Estimates, from a fitted model

ML-estimated Poisson's ratio σ of NbTi$_4$AsC$_4$ is 0.25 at RT.